Within ML-r2SCAN shifted to the HSE06 gap, LiH3P2O6 in P21/c is found to have a predicted energy difference ΔE (absorption onset minus band gap) of 0.137 eV.
ScPdZnIn in F-43m was studied in ML-r2SCAN meta-GGA, where its interband ε2 at 1.5 eV equals 30.8.
Within ML-r2SCAN+rVV10, CsKReS4 in P21/m is found to have a Fermi-surface rms average of vF of 1.30 ×10⁵ m/s.
tetragonal TaTe4 (100) grown on cubic SrF2 (110), fit 3 was studied in ML-r2SCAN+rVV10, where its shortest nearest-neighbour distance across the interface equals 3.32 Å.
Within ML-r2SCAN+SOC, C12H8Ag2CoN8 in C2/c is found to have a spin-orbit-induced spin splitting in the valence band of 0.00 meV.
Within ML-r2SCAN meta-GGA, Au2MnS4 in Fd-3m (at 300 K) is found to have an ω at 90% κph accumulation of 80 1/cm.
Within ML-r2SCAN meta-GGA, AlGaNa2O4 in P-3m1 is found to have an electron polaron binding energy of 140 meV.
O8PSe2Y in Aem2 was studied in ML-r2SCAN shifted to the HSE06 gap, where its optical absorption edge at 1 μm⁻¹ (direct transitions only) equals 4.93 eV.